Rough figures, taken from calculations and perturbed at random

{"formula": "polar orthorhombic HfO2", "sg": "Pca21", "case": "nearest-neighbour configuration of substitutional C on the O site and the Sr-on-Hf substitution", "xc": "approximate HSE06", "transition level above valence band (+1/0) [eV]": 3.08}